According to ML-r2SCAN+rVV10, Sr6Cu6Sn4Bi5As5 (space group Cm) has a K_0 of 53 GPa.